Estimates, from a fitted model

# ML-estimated melting temperature [kelvin]; ML-estimated Debye temperature [kelvins]; ML-estimated thermal conductivity [W/(m K)]
Cu2Sb2SOF16: 470, 200, 0.95
Gd2SiN2O2: 2200, 400, 4.81
DyRhC2: 2000, 390, 14.8
Sc2W5O13: 2100, 470, 5.2
Eu3PI3: 1200, 150, 0.89
Fe7Se4: 1200, 260, 2.79
AgPS2: 820, 200, 0.72
aluminum monotelluride: 1200, 200, 7.9
Br4MoO: 440, 140, 1.06
HfInIr: 2000, 230, 9.1
Cd0.9Ca0.1S: 1500, 210, 3.53
TiGa2O5: 1800, 580, 4.86
YbIn2: 1300, 210, 9.9
Ni0.65Sr0.35F2 (Fm-3m): 1500, 380, 3.13
LuCdMg: 1200, 230, 27.0
B6W5: 2900, 580, 49.2
Rb6DySb4Cl21: 780, 160, 0.397
Li2MnHf2Br12: 820, 150, 0.69
Cu7Bi2: 970, 230, 36.2
Fe3In2Se2: 980, 220, 1.60
TlCdP (Pnma): 810, 170, 1.64
Rb3PrBr6: 970, 130, 0.59
Pr2Sn17: 730, 180, 17.0
nickel dioxide: 1300, 470, 61
CsCu: 570, 97, 4.07
OClN: 220, 170, 2.24
Cs1.6Rb0.4: 310, 43, 17.3
Li17Ge4: 970, 410, 3.23
La26Ru8Pb9: 1200, 150, 0.69
hafnium phosphide: 2600, 350, 22.8
YbZn3: 1000, 260, 28.2
Fe11Co3: 1700, 450, 80